Estimated by a model fitted to DFT

CrB4(001) [Pnnm] grown on NdAlO3(0001) [R-3c]; ML-estimated r2SCAN+rVV10 (remark: this method failed a lab check: work of separation); interfacial work of separation 1.79 J m-2
NiS(11-20) [R3m] grown on Ti5Te4(110) [I4/m]; ML-estimated r2SCAN+rVV10; interfacial work of separation 1.06 J m-2
ErAs(100) [Fm-3m] grown on SrTe(100) [Fm-3m]; ML-estimated r2SCAN+rVV10 (remark: this method failed a lab check: work of separation); interfacial work of separation 0.53 J m-2
P63/mmc Cr2AlC(10-10) on P4/mmm FeNi(001); ML-estimated r2SCAN+rVV10; interfacial work of separation 3.38 J m-2